Approximate values from a learned model for known or invented materials (not calculations):

B4CuU (Cmmm) by ML-DFT (r2SCAN) => shear modulus 159 GPa
InAs0.0625P0.9375/In0.25Al0.75As on InP(001) by ML-HSE06+SOC (remark: this method failed a lab check) => hole barrier from InAs0.0625P0.9375 into In0.25Al0.75As -0.1 eV
C6H13IN2 (Cmc2_1) by ML-r2SCAN+rVV10 => electron effective mass m* 2.5 m₀
In0.25Ga0.75As0.8125P0.1875/InP, strained to GaAs (001) by ML-HSE06+SOC (remark: this method failed a lab check) => hole barrier from In0.25Ga0.75As0.8125P0.1875 into InP 0.3 eV
ScSn2/6H-SiC(0001) interface by ML-r2SCAN with HSE06 band edges (remark: this method failed a lab check) => n-type Schottky barrier height 1.0 eV
ClInS (P2_1/c) by ML-r2SCAN+rVV10 => bulk modulus B 26 GPa
Mn2GaNiGe2 (P42/mnm) by ML-DFT (r2SCAN) => shear modulus 59 GPa
Cs2S3Si (Cmc2_1) by ML-hybrid DFT (HSE06) => predicted band-gap energy 3.9 eV